Surrogate-model predictions for possibly hypothetical materials (not calculations):

ML-r²SCAN+rVV10 with HSE06 band edges run on tetragonal Na₂HgO₂(001) on top of rhombohedral SrRuO₃(10-14), coincidence cell 2 finished: Ev(Na₂HgO₂) - Ev(SrRuO₃) = -0.6 eV
ML-r²SCAN+rVV10 with HSE06 band edges run on trigonal B₂O₃(10-11) on top of tetragonal BaSrTi₂O₆(100) [perovskite (110)] finished: Ev(B₂O₃) - Ev(BaSrTi₂O₆) = -0.9 eV
ML-r²SCAN+rVV10 with HSE06 band edges run on cubic BaSnO₃(100) on top of cubic Si(110), coincidence cell 3 finished: Ev(BaSnO₃) - Ev(Si) = -2.5 eV
ML-r²SCAN+rVV10 with HSE06 band edges run on γ-AgI(100) on top of chalcopyrite MgGeP₂(110) finished: Ev(AgI) - Ev(MgGeP₂) = 0.0 eV
ML-r²SCAN+rVV10 with HSE06 band edges run on cubic SrZrO₃(110) on top of orthorhombic antiperovskite Ca₃AsN(001), coincidence cell 2 finished: Ev(SrZrO₃) - Ev(Ca₃AsN) = -4.1 eV
ML-r²SCAN+rVV10 with HSE06 band edges run on Fm-3m NaF(100) on Fm-3m Na2S(110), fit 2 finished: Ev(NaF) - Ev(Na₂S) = -3.9 eV
ML-r²SCAN+rVV10 with HSE06 band edges run on rhombohedral NaBiO₃(0001) on top of hexagonal MoTe₂(0001) finished: Ev(NaBiO₃) - Ev(MoTe₂) = -2.1 eV
ML-r²SCAN+rVV10 with HSE06 band edges run on orthorhombic InI(001) on top of olivine-type Ca₂GeO₄(101) finished: Ev(InI) - Ev(Ca₂GeO₄) = 2.9 eV
ML-r²SCAN+rVV10 with HSE06 band edges run on orthorhombic PbBr₂(001) on top of HfSiTe₄(010) [Cmc2₁] finished: Ev(PbBr₂) - Ev(HfSiTe₄) = -2.0 eV
ML-r²SCAN+rVV10 with HSE06 band edges run on rhombohedral NaHoS₂(10-14) on top of hexagonal CdSe(10-10) (remark: 4f levels left out) finished: Ev(NaHoS₂) - Ev(CdSe) = -0.6 eV
ML-r²SCAN+rVV10 with HSE06 band edges run on trigonal Pr₂O₂S(0001) on top of cubic Si(111) (remark: 4f levels left out) finished: Ev(Pr₂O₂S) - Ev(Si) = -2.3 eV
ML-r²SCAN+rVV10 with HSE06 band edges run on InSe(0001) [P-6m2] on top of trigonal BiPO₄(0001), coincidence cell 3 finished: Ev(InSe) - Ev(BiPO₄) = 2.1 eV